A fitted model's guesses.

orthorhombic CaCd2Sb2 [Pnma] by ML-HSE06+D3 -> predicted energy gap 0.6 eV
triclinic As2P [P1] by ML-HSE -> predicted energy gap 1.0 eV
Ba4GeSi [Pbca] by ML-DD-r²SCANH -> predicted energy gap 0.4 eV
triclinic Ba4GaZn4 [P-1] by ML-HSE -> predicted energy gap 0.0 eV
tetragonal LiLu(WO4)2 [I-4] by ML-HSE -> predicted energy gap 5.3 eV
monoclinic MgAlGaO4 [C2/m] by ML-DD-r²SCANH -> predicted energy gap 7.3 eV
triclinic CoV5O12 [P1] by ML-HSE -> predicted energy gap 1.3 eV
Ca8Hf3GeO16 [C2/m] by ML-DD-r²SCANH -> predicted energy gap 6.6 eV
triclinic MgMnF5 [P-1] by ML-HSE -> predicted energy gap 3.9 eV
monoclinic AgLa2PtO6 [P21/c] by ML-HSE -> predicted energy gap 0.9 eV
AcZrO2N [Pnma] by ML-HSE -> predicted energy gap 2.6 eV
NaRaY(BO3)2 [R-3] by ML-HSE -> predicted energy gap 5.7 eV
Na2(N3)I [P4/mbm] by ML-HSE -> predicted energy gap 5.1 eV
cubic CaCd3Se4 [P-43m] by ML-HSE -> predicted energy gap 2.1 eV
triclinic AlIn2Sb2Te3S3 [P1] by ML-HSE -> predicted energy gap 0.9 eV
monoclinic Sr3CdO4 [C2] by ML-HSE -> predicted energy gap 3.5 eV
K15Rb6Na9Bi10 [P-1] by ML-HSE -> predicted energy gap 0.5 eV
monoclinic ordered Sr0.0625Ca0.9375Bi2Te4 [C2/m] by ML-HSE -> predicted energy gap 1.1 eV
monoclinic Mg2V8O15 [C2/c] by ML-HSE -> predicted energy gap 1.6 eV
Ir4H5AgN4S2 [P-1] by ML-HSE -> predicted energy gap 1.6 eV
AgCu7Ga8O16 [C2/m] by ML-HSE -> predicted energy gap 2.3 eV
tetragonal YBi2CdO4Cl2 [I-4m2] by ML-HSE -> predicted energy gap 0.0 eV
trigonal Th2PaAuP2 [P-3m1] by ML-HSE -> predicted energy gap 0.0 eV
orthorhombic MgMnHfSe4 [Imma] by ML-DD-RSH-CAM with spin-orbit coupling -> predicted energy gap 1.4 eV
orthorhombic Sr2IH3 [Amm2] by ML-HSE -> predicted energy gap 3.6 eV
monoclinic Ca3HgTi4O12 [P21/m] by ML-HSE -> predicted energy gap 3.5 eV
trigonal NaCaRhF6 [P-31c] by ML-HSE -> predicted energy gap 4.7 eV
rhombohedral BiCuW2O8 [R-3] by ML-HSE -> predicted energy gap 2.6 eV
rhombohedral DySbTe3 [R3m] by ML-HSE (remark: 4f levels left out) -> predicted energy gap 1.1 eV
orthorhombic Cd2MgTe2Se [Cmc21] by ML-DD-r²SCANH with spin-orbit coupling -> predicted energy gap 2.4 eV
C5H7N3O2S [P21/c] by ML-HSE -> predicted energy gap 4.2 eV
cubic La3AsTe3 [I4132] by ML-HSE -> predicted energy gap 1.0 eV